Surrogate-model predictions

compound & symmetry & system & theory & pair binding energy (> 0 is attractive) for neutral pair from neutral constituents [eV] \\
\hline
monoclinic hafnium oxide & No. 14 & beryllium interstitial defect next to hafnium-site titanium & ML-estimated HSE06 & 1.53 \\